Learned estimates of DFT results for known or invented materials (not calculations):

When K2IrCuH6 in P-3m1 is calculated with ML-r2SCAN, the polaron mass for electrons is 1.48 m₀. We ran ML-r2SCAN on monoclinic YBi2O4Cl in P21 and found that its polaron mass for electrons is 0.54 m₀. We ran ML-r2SCAN on trigonal LaCu(SO4)2 in P-3m1 and found that its polaron mass for electrons is 14.0 m₀. When orthorhombic BaFe2O6 in Fddd is calculated with ML-r2SCAN, the polaron mass for electrons is 3.30 m₀.